Machine-learning estimates, not calculations

With ML-estimated HSE06 hybrid DFT, we obtain for lanthanum incorporated on the hafnium sublattice paired with interstitial oxygen in monoclinic hafnium dioxide a pairing energy for (La<sub>Hf</sub>-O<sub>i</sub>)[2+] from La<sub>Hf</sub>[0] + O<sub>i</sub>[2+] (> 0 is attractive) of 0.96 eV.
With estimated HSE06 hybrid DFT, we obtain for Mg on Si's site next to Sn on Si's site in diamond cubic Si (Fd-3m) a pairing energy for (Mg<sub>Si</sub>-Sn<sub>Si</sub>)[0] from Mg<sub>Si</sub>[0] + Sn<sub>Si</sub>[0] (> 0 is attractive) of 0.61 eV.
Calculations on Zr on Al's site next to interstitial Mn in α-Al2O3 (R-3c) with ML-predicted HSE06 hybrid DFT yield a pairing energy for Fermi energy at the conduction band edge (> 0 is attractive) of 1.09 eV.